Task: estimate the ML-DFT-r2SCAN result for rubidium tetratitanate (C2/m).
Answer: shear modulus μ 36.9 GPa

Q: What does ML-DFT-r2SCAN give for ScZrN (R3m)?
A: The resistivity ρ at 300 K is 45.0 μΩ·cm.

Q: What does ML-DFT-r2SCAN give for RaMn3Si2S8 (R-3)?
A: The compression modulus is 48.2 GPa.

Q: What does ML-DFT-r2SCAN give for CaZrTeO6 (P-6c2)?
A: The shear modulus μ is 48.8 GPa.

Task: estimate the ML-DFT-r2SCAN result for tin in gold at 450 K.
Answer: ΔG_seg at grain boundaries -0.35 eV

Task: estimate the ML-r²SCAN, without spin-orbit coupling, over all directions result for K3NbPo4 (I-42m).
Answer: me* 1.10 m_0

Task: estimate the ML-DFT-r2SCAN result for SiYMgOxNy glass (Si:Y:Mg = 75:14:11, O:N = 95:5) (remark: a learned potential made the glass).
Answer: energy of formation -2.92 eV/atom

Q: What does ML-r²SCAN+rVV10 give for Ba2MgAsP (C2/m)?
A: The average linear thermal expansivity at T = 300 K is 12.8 10⁻⁶/K.